Estimated by a model fitted to DFT

alpha-quartz SiO2 (P3221), complex of a single F interstitial and the Te-on-O substitution at nearest-neighbour separation by ML-estimated HSE06 (remark: shallow levels aren't counted) → energy of the +3/+2 transition above the valence band top 0.16 eV
zinc-blende GaAs (F-43m), iron atom occupying a gallium site paired with scandium in place of one gallium atom by estimated HSE06 (remark: shallow levels aren't counted) → (0/-1) level measured from the valence band maximum 0.5 eV
bixbyite In2O3 (Ia-3), Mo on the In site beside Be on the In site by estimated HSE06 (remark: shallow levels aren't counted) → transition level above valence band (+2/+1) 2.06 eV
zinc-blende BN, nearest-neighbor pair of interstitial nickel and an iron atom occupying a boron site by ML-estimated HSE06 (remark: shallow levels aren't counted) → +1/0 charge-state transition energy above the VBM 2.76 eV
α-Al2O3, Ga at a site normally held by Al and Ta on the Al sublattice on neighbouring sites by ML-HSE06 (remark: shallow levels aren't counted) → -2/-3 ionization level above the VBM 7.92 eV
rock-salt MgO, bromine atom occupying an oxygen site paired with tin substituting for magnesium by ML-estimated HSE06 (remark: shallow levels aren't counted) → thermodynamic +3/+1 level above the valence band 3.96 eV
fluorite CeO2, Na on the Ce site next to a missing Ce atom by ML-estimated HSE06 (remark: shallow levels aren't counted) → position of the -1/-2 level above the VBM 1.44 eV
cubic Y2O3, V_O-Mn_i complex by surrogate HSE06 (remark: shallow levels aren't counted) → E(+4/+3) − E_VBM 1.77 eV
monoclinic ZrO2, In on Zr's site next to Zn on Zr's site by ML-HSE06 (remark: shallow levels aren't counted) → -1/-3 ionization level above the VBM 1.62 eV
diamond, oxygen atom occupying a carbon site paired with a lithium interstitial by surrogate HSE06 (remark: shallow levels aren't counted) → +2/+1 charge-state transition energy above the VBM 0.21 eV
3C-SiC, complex of Ti substituting for Si and Zn in place of one Si atom by ML-HSE06 (remark: shallow levels aren't counted) → 0/-1 charge-state transition energy above the VBM 0.4 eV
c-Si, nearest-neighbour configuration of Al on the Si sublattice and Ga on the Si sublattice by ML-HSE06 (remark: shallow levels aren't counted) → E(-1/-2) − E_VBM 0.85 eV
rhombohedral LaAlO3, one Mg atom in place of a host La atom with the C-on-Al substitution as its nearest neighbour by surrogate HSE06 (remark: shallow levels aren't counted) → +2/+1 ionization level above the VBM 0.47 eV
zircon, ZrSiO4, vacant Zr site immediately neighbouring Ti at a site normally held by Zr by surrogate HSE06 (remark: shallow levels aren't counted) → thermodynamic charge transition level (-4/-5) from the valence band 5.27 eV
HfZrO4 (Pc), nitrogen on the oxygen site paired with antimony at a hafnium site, an ordered alloy by surrogate HSE06 (remark: shallow levels aren't counted) → (+2/0) level measured from the valence band maximum 1.67 eV
hafnon (HfSiO4), V_Si defect and one Nb atom in place of a host Hf atom side by side by ML-HSE06 (remark: shallow levels aren't counted) → thermodynamic 0/-3 level above the valence band 2.69 eV